Estimates, from a fitted model

For each compound: ML-estimated elastic modulus E [GPa]; ML-estimated melting temperature [kelvins]; ML-estimated volume per atom [Å³]; ML-estimated highest zone-center phonon frequency [cm-1]
In3.92Cr0.08S3: 48.7 910 25.1 300
Al3Ge: 86 810 17.67 300
NdV4HO12: 74 1200 13.11 1500
Zr3SiC2: 298 2700 14.82 610
HfNS4Zr4: 197 2200 17.00 440
Pd3Pt: 156 1800 14.79 220
Li2Pr: 20.5 710 26.2 300
ZrV2S7: 48.8 1300 20.2 480
Mn2CoB2: 317 1700 9.02 700
LaBr3O9: 46.5 720 15.74 860
Ta0.3V0.7C0.994: 484 3200 9.83 730
V0.61Ti0.39: 84 1700 15.28 300
cubic PdC (space group Fm-3m): 155 1400 11.30 910
LuV2: 73 1500 18.45 270
CrCNi: 267 1600 9.42 740
Ta0.33Fe0.45Al0.2112Ge0.0088: 281 1900 13.79 410
hexagonal Ti0.49Zr0.51B2 (space group P6/mmm): 548 3400 9.38 840
W2N: 385 2600 11.91 560
TmSbTe4: 46.2 1200 31.3 180
Ti0.9Ta0.1C: 471 3200 10.54 700
V6Co16Si7: 242 1700 11.39 360
SrCuGe: 75 1200 23.5 220
HoAs5O14: 91 1200 13.32 1000
orthorhombic Mn0.6Cr1.4N0.914 (space group Pbcn): 283 1700 10.16 610